Estimates for ideal, clean interfaces

1. Fm-3m Ir(100) on Pnnm CuSe2(010): ML-r2SCAN+rVV10 work of separation 2.76 J/m²
2. Pd(111) on GeO2(0001) (quartz structure): ML-r2SCAN+rVV10 (remark: this method failed a lab check: a work of adhesion's change between two substrates) work of separation 0.59 J/m²